Estimates for ideal, clean interfaces

Task: estimate the estimated r²SCAN+rVV10 result for cubic LiTl(110) grown on rhombohedral scandium borate (10$\bar{1}$1) (remark: this method failed a lab check: work of separation).
Answer: interface separation energy 0.8 J/m2

Q: What does estimated r²SCAN+rVV10 give for cubic titanium carbide (100) grown on orthorhombic lead chloride (100) (remark: this method failed a lab check: work of separation)?
A: The interface separation energy is 0.4 J/m2.